Estimates, from a fitted model

ML-estimated band gap [electronvolts]:
Na2HC3N2.7P0.3O3 = 4.09
Zn0.35Cr2Cu0.65Se4 = 0.92
Ce8In2S15 = 1.56
GaKTe2 = 1.65
K3O9SmY4 = 5.42
K2.4Cs0.6Ta2AsSe11 = 1.57
AsIO = 2.54
Ba2EuGdTe5 = 1.10
P63mc Al0.6In0.4N = 3.17
TaCoO3 = 2.68
Cd0.4Cu0.6BiSCl2 = 1.48
Ba2Sc0.9Al0.1CoO5 = 1.84
Ba3Fe3N3Nb4O13 = 1.51
Pnma Te0.95S0.05O3 = 3.11
AgCs2Ga3S6 = 2.94
CsZn0.25Mn0.75BP2O8 = 5.38
Cs0.221Ga0.615Cu0.429Ge0.375S2 = 2.53
GdH2N0.4Br0.6O5 = 4.48
Ag3Bi6S10I = 0.84
Ba0.2Sr1.8MgB6O12 = 7.21
Mg2.94Hg0.06ZnTe4 = 2.72
Ge0.975Mn0.025O2 = 4.30
K3Ga7Ge9S22 = 2.59
P4/nmm CuLuOSe = 2.44